Estimated by a model fitted to DFT

Within ML-predicted r2SCAN+rVV10, I4/mcm Hf2Si(101) on I4/mmm VNi3(101) is found to have a work of separation of 4.86 J/m².
Within ML-predicted r2SCAN+rVV10, YGe$_{3}$ (010)/Os (10$\bar{1}$0) is found to have a work of separation of 4.48 J/m².
ZrTe$_{3}$ (001)/MnIr (110) was studied in ML-predicted r2SCAN+rVV10, where its work of separation equals 1.8 J/m².
Within ML-predicted r2SCAN+rVV10, Pd$_{20}$Te$_{7}$ (01$\bar{1}$2)/ScSe (100) is found to have a work of separation of 1.88 J/m².
Within ML-predicted r2SCAN+rVV10, VFeSb (110)/Sb$_{2}$Se$_{3}$ (101) is found to have a work of separation of 1.85 J/m².
PrMg (110)/PtCoO$_{2}$ (0001) was studied in ML-predicted r2SCAN+rVV10, where its work of separation equals 5.32 J/m².
Within ML-predicted r2SCAN+rVV10, I4/mmm Pt2Si(101) on P-6m2 NbN(10-12) is found to have a work of separation of 3.61 J/m².
cubic CdS (110)/SiSe$_{2}$ (010) was studied in ML-predicted r2SCAN+rVV10, where its work of separation equals 0.19 J/m².
Within ML-predicted r2SCAN+rVV10, Ti$_{3}$AlC (110)/AgAlO$_{2}$ (10$\bar{1}$0) (remark: this method failed a lab check: work of separation) is found to have a work of separation of 3.49 J/m².
Within ML-predicted r2SCAN+rVV10, Nb$_{3}$Se$_{4}$ (10$\bar{1}$0)/LiTl (100) is found to have a work of separation of 1.31 J/m².
Li (110)/BaCeO$_{3}$ (010) was studied in ML-predicted r2SCAN+rVV10 (remark: this method failed a lab check: work of separation), where its work of separation equals 1.41 J/m².
Pb(111) on Ti-ended TiB2(0001) (aluminium diboride structure) was studied in ML-predicted r2SCAN+rVV10 (remark: this method has passed no lab check, and failed one on pairs that react), where its work of separation equals 2.92 J/m².
Within ML-predicted r2SCAN+rVV10, TcP$_{3}$ (100)/K$_{3}$Sb (10$\bar{1}$0) is found to have a work of separation of 0.61 J/m².
Within ML-predicted r2SCAN+rVV10, P63/mmc Hf(0001) on R-3m RbLuO2(10-14) (remark: this method failed a lab check: work of separation) is found to have a work of separation of 1.17 J/m².
P-3m1 Ni2In3(10-10) on P6/mmm YSi2(11-20) was studied in ML-predicted r2SCAN+rVV10, where its work of separation equals 2.06 J/m².
Within ML-predicted r2SCAN+rVV10, Ga (010) deposited on SrO (110) (remark: this method failed a lab check: a work of adhesion's change between two substrates) is found to have a work of separation of 1.48 J/m².